ML estimates for materials that may not exist (not calculations)

YZrRu2 in Fm-3m | ML-PBEsol | bulk modulus 163 GPa
VO(SO4) in P4, (001) surface, from the bulk band edges | ML-HSE06 | ionization energy 8.61 eV